Estimated by a model fitted to DFT

Formula	Functional	Remark	Ideal work of separation [J/m^2]
Pm-3m NdZn(110) on Fd-3m LaMg2(100)	surrogate r2SCAN+rVV10	-	1.85
Ibam Ba2ZnSb2(110) on I4/mcm TlSe(100)	surrogate r2SCAN+rVV10	-	0.93
tetragonal CuAu(101)/hexagonal YGa2(0001)	surrogate r2SCAN+rVV10	-	2.87
cubic Nb(110)/cubic ScF3(110)	surrogate r2SCAN+rVV10	this method failed a lab check: work of separation	0.84
cubic TmIn3(100)/trigonal Ag2F(10-10)	surrogate r2SCAN+rVV10	-	2.65
P-3m1 Ni2In3(01-11) on Pm-3m LaZn(111)	surrogate r2SCAN+rVV10	-	2.25
rhombohedral TlSbTe2(0001)/rhombohedral AgScO2(01-12)	surrogate r2SCAN+rVV10	-	0.32
cubic Ba3SnO(110)/cubic ZrCoBi(110)	surrogate r2SCAN+rVV10	this method failed a lab check: work of separation	1.04
cubic ScSb(100)/cubic PbSe(110)	surrogate r2SCAN+rVV10	this method failed a lab check: work of separation	0.86
La(111) on WB(112) (α-MoB structure)	surrogate r2SCAN+rVV10	this method has passed no lab check, and failed one on pairs that react	3.23
orthorhombic GeSe(100)/cubic NaI(100)	surrogate r2SCAN+rVV10	-	0.28
tetragonal BaZrN2(001)/orthorhombic SrHfO3(010)	surrogate r2SCAN+rVV10	-	2.72
P213 PtAl(110) on P4mm PbTiO3(100)	surrogate r2SCAN+rVV10	this method failed a lab check: work of separation	1.86
monoclinic Ir4Si5(001)/hexagonal Ru(0001)	surrogate r2SCAN+rVV10	-	4.2
rhombohedral Cr2O3(10-11)/cubic YN(100)	surrogate r2SCAN+rVV10	-	1.99
hexagonal TaGe2(10-10)/monoclinic PbTi3O7(001)	surrogate r2SCAN+rVV10	this method failed a lab check: work of separation	1.86
cubic Ag(100)/rhombohedral Ni3Se2(10-11)	surrogate r2SCAN+rVV10	-	1.37
monoclinic Nb2Se3(10-1)/hexagonal Ti3Se4(10-10)	surrogate r2SCAN+rVV10	-	1.6
cubic RbCl(100)/cubic ZnS(100)	surrogate r2SCAN+rVV10	-	0.41
hexagonal Ti2GaN(0001)/cubic HgF2(111)	surrogate r2SCAN+rVV10	this method failed a lab check: work of separation	5.23
cubic Pb(111)/orthorhombic V3B4(112)	surrogate r2SCAN+rVV10	-	1.88
cubic Au(110)/cubic BaSnO3(100)	surrogate r2SCAN+rVV10	this method failed a lab check: work of separation	1.17
orthorhombic RbO(001)/tetragonal Ba2ZnN2(001)	surrogate r2SCAN+rVV10	-	0.38
P6/mmm ThNi2(10-10) on Ibam V6Si5(011)	surrogate r2SCAN+rVV10	-	4.39
cubic Co(110)/hexagonal Ta4AlC3(0001)	surrogate r2SCAN+rVV10	-	4.67
hexagonal Tm(10-11)/tetragonal SrGa4(112)	surrogate r2SCAN+rVV10	-	2.31
hexagonal Ho(10-10)/W(111) (Im-3m)	surrogate r2SCAN+rVV10	-	3.96
hexagonal RhTe(10-10)/cubic ScSe(100)	surrogate r2SCAN+rVV10	-	1.13
cubic SrO(100)/tetragonal BaCu2O2(001)	surrogate r2SCAN+rVV10	-	0.99
cubic LaPd3(100)/cubic IrP3(100)	surrogate r2SCAN+rVV10	this method failed a lab check: work of separation	2.78
cubic BeTe(110)/cubic Li2O(111)	surrogate r2SCAN+rVV10	-	0.23
cubic TiC(100)/cubic RbCaF3(110)	surrogate r2SCAN+rVV10	this method failed a lab check: work of separation	0.66